ML-r2SCAN+rVV10 gives Sc6Pd2PtSe6 (R3m) a σ_abs/V for a small spherical nanoparticle in water at λ = 700–1350 nm of 7.86 μm²/μm³.

ML-DFT-r2SCAN gives Ca6Mg23Ir (Fm-3m) a σ_abs/V for a small spherical nanoparticle in water at λ = 700–1350 nm of 2.70 μm²/μm³.

ML-DFT-r2SCAN gives V24Bi4PtRh3 (P2/m) a σ_abs/V for a small spherical nanoparticle in water at λ = 700–1350 nm of 3.18 μm²/μm³.

ML-DFT-r2SCAN gives Zr2MoRh (Fm-3m) a σ_abs/V for a small spherical nanoparticle in water at λ = 700–1350 nm of 4.45 μm²/μm³.

ML-DFT-r2SCAN gives AuTiNiPd (F-43m) a σ_abs/V for a small spherical nanoparticle in water at λ = 700–1350 nm of 5.17 μm²/μm³.

ML-DFT-r2SCAN predicts that TbAgAl2 (Cmcm) has a σ_abs/V for a small spherical nanoparticle in water at λ = 700–1350 nm of 4.92 μm²/μm³.

ML-DFT-r2SCAN gives SrPt6Mg2 (P-4m2) a σ_abs/V for a small spherical nanoparticle in water at λ = 700–1350 nm of 4.63 μm²/μm³.

ML-DFT-r2SCAN gives Sc2TiPt9 (P4/mmm) a σ_abs/V for a small spherical nanoparticle in water at λ = 700–1350 nm of 2.86 μm²/μm³.

ML-DFT-r2SCAN predicts that C5Au4 (P2_1/c) has a σ_abs/V for a small spherical nanoparticle in water at λ = 700–1350 nm of 5.78 μm²/μm³.

ML-DFT-r2SCAN gives Ca6Sn2P (P-62m) a σ_abs/V for a small spherical nanoparticle in water at λ = 700–1350 nm of 2.86 μm²/μm³.

ML-DFT-r2SCAN predicts that Ni6RhIr (Pm-3) has a σ_abs/V for a small spherical nanoparticle in water at λ = 700–1350 nm of 3.19 μm²/μm³.

ML-r2SCAN+rVV10 gives Ba4PdIn (P-43m) a σ_abs/V for a small spherical nanoparticle in water at λ = 700–1350 nm of 8.41 μm²/μm³.

ML-DFT-r2SCAN gives Y2Sb4Al3 (P-3m1) a σ_abs/V for a small spherical nanoparticle in water at λ = 700–1350 nm of 5.97 μm²/μm³.

ML-DFT-r2SCAN predicts that LaAu4Ir2 (I4/mmm) has a σ_abs/V for a small spherical nanoparticle in water at λ = 700–1350 nm of 4.95 μm²/μm³.

ML-DFT-r2SCAN predicts that ZrNiSb (Pnma) has a σ_abs/V for a small spherical nanoparticle in water at λ = 700–1350 nm of 5.45 μm²/μm³.

ML-DFT-r2SCAN predicts that CoBe2Si (I-4m2) has a σ_abs/V for a small spherical nanoparticle in water at λ = 700–1350 nm of 6.44 μm²/μm³.

ML-r2SCAN+rVV10 predicts that BeYbCdP2 (R3) has a σ_abs/V for a small spherical nanoparticle in water at λ = 700–1350 nm of 3.74 μm²/μm³.

ML-DFT-r2SCAN gives BSb3N (P321) a σ_abs/V for a small spherical nanoparticle in water at λ = 700–1350 nm of 2.93 μm²/μm³.

ML-DFT-r2SCAN gives ScMn5Nb3V (P4/mmm) a σ_abs/V for a small spherical nanoparticle in water at λ = 700–1350 nm of 4.82 μm²/μm³.

ML-DFT-r2SCAN gives CoNi2InPt (P4/mmm) a σ_abs/V for a small spherical nanoparticle in water at λ = 700–1350 nm of 4.06 μm²/μm³.

ML-DFT-r2SCAN gives YAlGe2 (Immm) a σ_abs/V for a small spherical nanoparticle in water at λ = 700–1350 nm of 4.18 μm²/μm³.

ML-DFT-r2SCAN predicts that Ni3ZnB2 (C2/m) has a σ_abs/V for a small spherical nanoparticle in water at λ = 700–1350 nm of 5.52 μm²/μm³.

ML-DFT-r2SCAN gives HfAgGa (Pmmn) a σ_abs/V for a small spherical nanoparticle in water at λ = 700–1350 nm of 5.89 μm²/μm³.

ML-DFT-r2SCAN gives Ag2CuZn3 (Fmmm) a σ_abs/V for a small spherical nanoparticle in water at λ = 700–1350 nm of 2.01 μm²/μm³.

ML-DFT-r2SCAN gives La2PdAu (Amm2) a σ_abs/V for a small spherical nanoparticle in water at λ = 700–1350 nm of 7.56 μm²/μm³.

ML-DFT-r2SCAN predicts that La4NiAl12 (Im-3m) has a σ_abs/V for a small spherical nanoparticle in water at λ = 700–1350 nm of 3.94 μm²/μm³.

ML-DFT-r2SCAN predicts that Ge4Au9Al13 (P-6m2) has a σ_abs/V for a small spherical nanoparticle in water at λ = 700–1350 nm of 4.13 μm²/μm³.

ML-DFT-r2SCAN gives Zn3Ga2Al3 (Cmcm) a σ_abs/V for a small spherical nanoparticle in water at λ = 700–1350 nm of 1.39 μm²/μm³.

ML-DFT-r2SCAN gives HfFe3Rh4 (R-3m) a σ_abs/V for a small spherical nanoparticle in water at λ = 700–1350 nm of 3.85 μm²/μm³.

ML-DFT-r2SCAN gives Sc5MgN6 (C2/m) a σ_abs/V for a small spherical nanoparticle in water at λ = 700–1350 nm of 16.8 μm²/μm³.

ML-DFT-r2SCAN gives Sc4Pt5Al (P4/mmm) a σ_abs/V for a small spherical nanoparticle in water at λ = 700–1350 nm of 5.35 μm²/μm³.

ML-DFT-r2SCAN predicts that Ti4GaC2 (R-3m) has a σ_abs/V for a small spherical nanoparticle in water at λ = 700–1350 nm of 5.98 μm²/μm³.